Estimates, from a fitted model

Columns: ML-estimated energy gap [eV]; ML-estimated CTE [×10⁻⁶ K⁻¹]; ML-estimated bulk modulus B [GPa]
cubic MgFe₄NiS₈ (space group No. 227): 0.45 12.4 80
Nd₁.₈₅Bi₀.₁₅Se₃: 1.52 13.9 73
Bi0.04Se3Yb1.96 (space group Fddd): 1.46 12.7 63
monoclinic AlAs₃N₃Br₃Cl₆ (space group No. 11): 3.14 28.1 11
LaBeAgS₃: 2.66 13.1 62
Cs₃Sb₂Br₄.₄₆I₄.₅₄: 2.18 35.0 13
Rb₁₇Si₄: 1.19 45.4 7.1
ZnCu₁.₇₂Ag₀.₂₈PbS₄: 1.20 8.9 67